Approximate values: calculated results with some random noise added.

For the junction between In$_{0.375}$Ga$_{0.625}$P and AlAs$_{0.875}$P$_{0.125}$, coherently strained to (001)-oriented GaAs, we find the approximate HSE06 with spin–orbit coupling conduction-band edge of AlAs$_{0.875}$P$_{0.125}$ above that of In$_{0.375}$Ga$_{0.625}$P to be 0.01 eV.
The entry for GaP0.1875Sb0.8125/InAs0.4375P0.5625 on Al0.0625Ga0.9375Sb(001) records the approximate HSE06 with spin–orbit coupling conduction-band edge of InAs$_{0.4375}$P$_{0.5625}$ above that of GaP$_{0.1875}$Sb$_{0.8125}$ as about -0.26 eV.
In the approximate HSE06 with spin–orbit coupling description of InP/In0.875Al0.125As0.5P0.5 on InP(001), the conduction-band edge of In$_{0.875}$Al$_{0.125}$As$_{0.5}$P$_{0.5}$ above that of InP is 0.0 eV.
Approximate HSE06 with spin–orbit coupling | the junction between InAs and Al$_{0.5625}$Ga$_{0.4375}$As$_{0.125}$Sb$_{0.875}$, coherently strained to (110)-oriented InAs | conduction-band edge of Al$_{0.5625}$Ga$_{0.4375}$As$_{0.125}$Sb$_{0.875}$ above that of InAs | about 1.77 eV
The approximate HSE06 with spin–orbit coupling conduction-band edge of InAs above that of In$_{0.1875}$Ga$_{0.8125}$As$_{0.1875}$Sb$_{0.8125}$ for In0.1875Ga0.8125As0.1875Sb0.8125/InAs on GaSb(001) is about -0.66 eV.
For the junction between Zn$_{0.4375}$Cd$_{0.5625}$Se and In$_{0.5625}$Al$_{0.4375}$As$_{0.125}$P$_{0.4375}$Sb$_{0.4375}$, coherently strained to (110)-oriented InP (remark: this method failed a lab check: barrier for electrons), the approximate HSE06 with spin–orbit coupling conduction-band edge of In$_{0.5625}$Al$_{0.4375}$As$_{0.125}$P$_{0.4375}$Sb$_{0.4375}$ above that of Zn$_{0.4375}$Cd$_{0.5625}$Se is about 0.7 eV.
Q: What is the approximate HSE06 with spin–orbit coupling conduction-band edge of AlSb above that of In$_{0.375}$Ga$_{0.625}$As$_{0.5625}$Sb$_{0.4375}$ for the junction between In$_{0.375}$Ga$_{0.625}$As$_{0.5625}$Sb$_{0.4375}$ and AlSb, coherently strained to (001)-oriented GaSb? A: about 1.01 eV.
The short answer is that the approximate HSE06 with spin–orbit coupling conduction-band edge of Ge above that of In$_{0.5}$Al$_{0.5}$As$_{0.3125}$P$_{0.6875}$ for the junction between In$_{0.5}$Al$_{0.5}$As$_{0.3125}$P$_{0.6875}$ and Ge, coherently strained to (110)-oriented MgS (remark: this method failed a lab check: barrier for electrons) is -0.01 eV.
As for the junction between In$_{0.875}$Ga$_{0.125}$Sb and InAs$_{0.1875}$Sb$_{0.8125}$, coherently strained to (001)-oriented In$_{0.875}$Ga$_{0.125}$Sb (remark: a layer has next to no gap), the conduction-band edge of InAs$_{0.1875}$Sb$_{0.8125}$ above that of In$_{0.875}$Ga$_{0.125}$Sb with approximate HSE06 with spin–orbit coupling comes out at about -0.36 eV.
For reference, the approximate HSE06 with spin–orbit coupling conduction-band edge of Cd$_{0.625}$Mg$_{0.375}$Se$_{0.0625}$Te$_{0.9375}$ above that of Hg$_{0.25}$Cd$_{0.75}$Se$_{0.375}$Te$_{0.625}$ for the junction between Hg$_{0.25}$Cd$_{0.75}$Se$_{0.375}$Te$_{0.625}$ and Cd$_{0.625}$Mg$_{0.375}$Se$_{0.0625}$Te$_{0.9375}$, coherently strained to (001)-oriented CdTe is 0.8 eV.
The value we adopt for the approximate HSE06 with spin–orbit coupling conduction-band edge of AlAs$_{0.3125}$Sb$_{0.6875}$ above that of In$_{0.1875}$Al$_{0.8125}$Sb of the junction between In$_{0.1875}$Al$_{0.8125}$Sb and AlAs$_{0.3125}$Sb$_{0.6875}$, coherently strained to (001)-oriented InAs is about 0.0 eV.
The predicted conduction-band edge of In$_{0.5}$Al$_{0.125}$Ga$_{0.375}$As$_{0.6875}$Sb$_{0.3125}$ above that of In$_{0.3125}$Ga$_{0.6875}$As for In0.3125Ga0.6875As/In0.5Al0.125Ga0.375As0.6875Sb0.3125 on InP(001), using approximate HSE06 with spin–orbit coupling, is about 0.11 eV.
[approximate HSE06 with spin–orbit coupling] The conduction-band edge of In$_{0.125}$Ga$_{0.875}$As$_{0.6875}$Sb$_{0.3125}$ above that of In$_{0.6875}$Ga$_{0.3125}$As for the junction between In$_{0.6875}$Ga$_{0.3125}$As and In$_{0.125}$Ga$_{0.875}$As$_{0.6875}$Sb$_{0.3125}$, coherently strained to (001)-oriented InP is 0.21 eV.
Here the conduction-band edge of AlAs above that of In$_{0.3125}$Al$_{0.6875}$P for In0.3125Al0.6875P/AlAs on GaAs(001) is given by approximate HSE06 with spin–orbit coupling as about 0.02 eV.
Entry for GaN/Al0.25Ga0.75N on GaN(10−10): approximate HSE06 with spin–orbit coupling conduction-band edge of Al$_{0.25}$Ga$_{0.75}$N above that of GaN = about 0.4 eV.
The approximate HSE06 with spin–orbit coupling value of the conduction-band edge of Si$_{0.875}$Ge$_{0.0625}$Sn$_{0.0625}$ above that of Si$_{0.71875}$Ge$_{0.28125}$ for the junction between Si$_{0.71875}$Ge$_{0.28125}$ and Si$_{0.875}$Ge$_{0.0625}$Sn$_{0.0625}$, coherently strained to (001)-oriented Si is about -0.37 eV.
Within approximate HSE06 with spin–orbit coupling, the conduction-band edge of In$_{0.625}$Ga$_{0.375}$As$_{0.875}$P$_{0.125}$ above that of InP for InP/In0.625Ga0.375As0.875P0.125 on InP(110) comes to -0.33 eV.
